Output of a DFT surrogate for real and hypothetical materials:

formula  symmetry  functional  remark  result
glassy As26Se15S59 (at.%)  -  ML-r2SCAN+D3  a learned potential made the glass  formation energy 0.01 eV atom⁻¹
Cu2P3S3  P-1, no. 2  ML-r2SCAN+rVV10  -  formation energy from the elements -0.23 eV atom⁻¹